Properties predicted by machine learning for known or invented materials (not calculations):

Pn-3m Ag2O(100) on P63mc AlN(10-10) by ML-r2SCAN+rVV10 with HSE06 band edges => valence offset (film less substrate) 0.60 eV
Sc2Se2S(031) surface (No. 71), from the bulk band edges by ML-HSE06 hybrid DFT => ionization potential 5.88 eV